# Output of a DFT surrogate (not simulated directly)

ML-DD-RSH-CAM run on triclinic RbSbH2Cl8 (space group P-1), hydrogen self-interstitial (remark: further charges may be stable) finished: transition level above valence band (+1/0) = 3.65 eV
ML-r2SCAN+rVV10 run on bilayer Ta3OI7 (remark: this method failed a lab check) finished: work of separation = 0.253 J/m²